a Rh(001)/lithium metasilicate-structured Li2SiO3(100) stack was studied in ML-r²SCAN+rVV10 (remark: this method failed a lab check), where its interfacial work of separation equals 0.76 J m⁻².

a-(HfO2)0.85(ZrO2)0.114(Bi2O3)0.036 was studied in ML-r²SCAN+rVV10 (remark: a learned potential made the glass), where its formation energy equals -3.60 eV/atom.

P63/mmc Ti2AlN(0001) on Pnma CuSbS2(001) was studied in ML-r²SCAN+rVV10 with HSE06 band edges (remark: this method failed a lab check), where its Schottky barrier height for electrons equals 0.68 eV.

Within ML-r²SCAN, MgSiRuCu [Pmmm] is found to have a predicted VBM–CBM gap of 0.00 eV.

Within ML-r²SCAN+rVV10, CsCaSb [P4/nmm] (remark: without LO-TO splitting) is found to have a maximum zone-center phonon frequency (no LO-TO splitting) of 202 cm-1.

Within ML-r²SCAN, Ca2PdSnO6 [R3] is found to have a static ε_r of 14.7.

Cu6AgZn2 [Fmmm] was studied in ML-r²SCAN, where its ΔH_f equals -0.01 eV/atom.

Within ML-r²SCAN, a dilute solid solution of palladium in iridium (Ir) [Fm-3m] is found to have a heat of solution ΔH_sol from the pure element of 0.63 eV.

Ta6O11 [P-1] was studied in ML-r²SCAN+U, where its hole effective mass equals 3.14 m₀.

Pnma PtSi(100) on R-3m KPrS2(0001) was studied in ML-r²SCAN+rVV10 with HSE06 band edges (remark: this method failed a lab check; 4f levels left out), where its Schottky barrier height for electrons equals 2.80 eV.

OTlPb [P4/nmm] was studied in ML-r²SCAN+rVV10, where its shear modulus equals 12.3 GPa.

Within ML-r²SCAN, a-(MgO)0.571(La2O3)0.19(SiO2)0.238 (remark: a learned potential made the glass) is found to have a formation energy of -3.20 eV/atom.

Within ML-r²SCAN and r²SCAN+rVV10, Zn3Zr2O5(OH)4 [P31m] is found to have a static ε_r of 13.5.

SiSn14As7H7O51 [P3m1] was studied in ML-r²SCAN, where its optical dielectric constant calculated with r2SCAN equals 3.45.

a-(SiO2)0.895(Al2O3)0.077(Na2O)0.028 was studied in ML-r²SCAN (remark: a learned potential made the glass), where its static dielectric constant equals 4.38.

Within ML-r²SCAN on a learned potential's paths, migration of the cadmium interstitial in CdSiN2 [R3] (ion charge: 2, path: the easiest) is found to have a migration energy ΔE_m of 0.33 eV.

Within ML-HSEsol, Tl2SeS4 [C2/m] is found to have an optical permittivity ε_opt of 9.3.

Within ML-r²SCAN, a neutral silicon vacancy (V_Si) in Hf3Al2Cu2Si2Ni2 [Immm] (Si-rich chemical potentials) is found to have a formation energy of 3.31 eV.

Within ML-HSE06, Sb3Zn7Al4Se15 [P1] is found to have a predicted VBM–CBM gap of 0.79 eV.

Within ML-r²SCAN with HSE06's shift, a-(La2O3)0.515(SiO2)0.364(HfO2)0.121 (remark: a learned potential made the glass; this method failed a lab check) is found to have a predicted E_g (Tauc) of 5.54 eV.

Within ML-r²SCAN+rVV10, amorphous Hf57La43 oxynitride with 62% N (remark: a learned potential made the glass) is found to have a formation energy of -2.43 eV/atom.

Within ML-HSE06 with spin–orbit coupling, In0.0625Ga0.9375P0.3125Sb0.6875/In0.8125Al0.1875As on GaAs(001) (remark: this method failed a lab check) is found to have a barrier height for electrons going from In0.0625Ga0.9375P0.3125Sb0.6875 to In0.8125Al0.1875As of -0.53 eV.

Within ML-r²SCAN with HSE06 band edges, the LaC2–InAlAs2(110) interface (remark: this method failed a lab check) is found to have a Schottky barrier height for electrons of 0.28 eV.

Within ML-r²SCAN, NaPrF4 [I41/a] is found to have an average lattice thermal conductivity κ_L at 300 K without isotope scattering (Boltzmann transport equation, r2SCAN) of 2.12 W/m·K.